Estimated by a model fitted to DFT

Formula & Theory & Remark & Work of separation [J/m²] \\
\hline
Cu$_{3}$Sn (100) deposited on PdHg (110) & ML-predicted r²SCAN+rVV10 & - & 1.9 \\
Ni$_{3}$S$_{2}$ (01$\bar{1}$2) deposited on BiGaO$_{3}$ (001) & ML-predicted r²SCAN+rVV10 & this method failed a lab check: work of separation & 1.28 \\
Pm-3m TiIr3(100) on Cmcm MgTi2O5(001) & ML-predicted r²SCAN+rVV10 & this method failed a lab check: work of separation & 2.06 \\
CoSi$_{2}$ (111) deposited on NiS (10$\bar{1}$1) & ML-predicted r²SCAN+rVV10 & - & 1.97 \\
MoGe$_{2}$ (001) deposited on Pd$_{3}$Sn (110) & ML-predicted r²SCAN+rVV10 & - & 3.25 \\
Fm-3m Au(100) on R-3m MoB2(01-12) & ML-predicted r²SCAN+rVV10 & - & 2.93 \\
ScAs (100) deposited on NbGa$_{3}$ (001) & ML-predicted r²SCAN+rVV10 & - & 2.23 \\
Pm-3m ScAl3(110) on Pbcn V2C(110) & ML-predicted r²SCAN+rVV10 & - & 4.31 \\
LaRh (111) deposited on In (001) & ML-predicted r²SCAN+rVV10 & - & 1.89 \\
Cr$_{3}$Si (100) deposited on BiF$_{3}$ (010) & ML-predicted r²SCAN+rVV10 & this method failed a lab check: work of separation & 1.27 \\
LaMg$_{2}$ (100) deposited on Ag$_{2}$F (01$\bar{1}$1) & ML-predicted r²SCAN+rVV10 & - & 3.21 \\
TiSi (110) deposited on Cr$_{5}$B$_{3}$ (001) & ML-predicted r²SCAN+rVV10 & - & 4.67 \\
YOF (0001) (rhombohedral oxyfluoride structure)/Ni (001) interface & ML-predicted r²SCAN+rVV10 & this method failed a lab check: a work of adhesion's change between two substrates & 0.67 \\
TiB (210) deposited on V (100) & ML-predicted r²SCAN+rVV10 & - & 4.2 \\
CuAu (001) deposited on Gd$_{2}$BiO$_{2}$ (101) & ML-predicted r²SCAN+rVV10 & - & 1.63 \\
Pnnm RuP2(010) on I-42d CuGaSe2(103) & ML-predicted r²SCAN+rVV10 & - & 1.13 \\
Y$_{2}$BiO$_{2}$ (001) deposited on Cu$_{3}$TaS$_{4}$ (100) & ML-predicted r²SCAN+rVV10 & this method failed a lab check: work of separation & 1.96 \\
PtCoO$_{2}$ (0001) deposited on WSi$_{2}$ (101) & ML-predicted r²SCAN+rVV10 & - & 5.82 \\
Ni$_{3}$N (10$\bar{1}$1) deposited on Na (110) & ML-predicted r²SCAN+rVV10 & - & 1.65 \\
CaF$_{2}$ (110) deposited on BaMg$_{2}$As$_{2}$ (0001) & ML-predicted r²SCAN+rVV10 & - & 1.01 \\
TaB (111) (CrB structure)/Ta (110) interface & ML-predicted r²SCAN+rVV10 & this method has passed no lab check, and failed one on pairs that react & 5.17 \\
YSe (100) deposited on Y$_{3}$Ge$_{4}$ (001) & ML-predicted r²SCAN+rVV10 & - & 1.19 \\
LuS (100) deposited on In (101) & ML-predicted r²SCAN+rVV10 & - & 1.12 \\
Ta$_{4}$AlC$_{3}$ (0001) deposited on SrAl$_{4}$O$_{7}$ (110) & ML-predicted r²SCAN+rVV10 & this method failed a lab check: work of separation & 1.85 \\
PbBr$_{2}$ (001) deposited on cubic GaN (110) & ML-predicted r²SCAN+rVV10 & - & 0.52 \\
CoSi (111) deposited on YH$_{2}$ (111) & ML-predicted r²SCAN+rVV10 & - & 3.33 \\
TaMoN (001) deposited on InGaP$_{2}$ (001) [zincblende (100)] & ML-predicted r²SCAN+rVV10 & this method failed a lab check: work of separation & 0.95 \\
ZnSe$_{2}$ (110) deposited on MgH$_{2}$ (110) & ML-predicted r²SCAN+rVV10 & - & 0.87 \\
PtCoO$_{2}$ (01$\bar{1}$2) deposited on CuAlS$_{2}$ (110) & ML-predicted r²SCAN+rVV10 & this method failed a lab check: work of separation & 1.14 \\
MnSb (10$\bar{1}$0) deposited on IrSi (101) & ML-predicted r²SCAN+rVV10 & - & 1.97 \\
I4/mmm Rb2CaH4(001) on Fm-3m Rb2O(100) & ML-predicted r²SCAN+rVV10 & - & 0.26 \\
Im-3m Nb(100) on P63/mmc Re(10-10) & ML-predicted r²SCAN+rVV10 & - & 5.07 \\